1. orthorhombic Pt2AlZn2 (space group Cmmm): ML-r²SCAN bulk modulus divided by modulus of rigidity 2.74
2. Rh(111)/X2 oxyorthosilicate-type Y2SiO5(001) stack: ML-r2SCAN+rVV10 (remark: this method failed a lab check) work of adhesion (lesser of the work of separation and twice the metal surface energy) 1.20 J/m^2
3. Y4Sc8TiAl7 (space group R-3m): ML-r²SCAN localized surface plasmon resonance quality factor −ε_1/ε_2 at 633 nm 0.08
4. orthorhombic Ba3Sr3Ca6Pd8 (space group Pnma): ML-r²SCAN Im ε_inter at ħω = 0.5 eV 54
5. CaWMgSi2 (space group I-4m2): ML-r²SCAN Im ε_inter at ħω = 2 eV 15.5
6. orthorhombic Hf3Rh2Au2Ge4 (space group Immm): ML-r²SCAN Im ε_inter at ħω = 1.25 eV 24.6
7. Ag3PtCl8 (space group C222): ML-r2SCAN+rVV10 largest intraband plasma frequency 1.74 eV
8. AgZn12Al3 (space group P4/mmm): ML-r²SCAN smallest intraband plasma frequency 8.39 eV
9. monoclinic AgThSe2Cl (space group P2_1/m): ML-r2SCAN+rVV10 shifted to the HSE06 gap Δn (long-wavelength limit) 0.194
10. triclinic NaPr4Tl3Au4S9O3 (space group P-1): ML-r2SCAN with spin–orbit coupling valence-band spin-splitting coefficient α 0.0000 eV Å
11. GaFeS3 (space group Cc): ML-HSE06 predicted E_g^dir 2.26 eV
12. orthorhombic ordered Ti0.75Hf0.25Al2 (space group Pmma): ML-r²SCAN absorptive part ε_2 of the complex permittivity for 633 nm light 24.0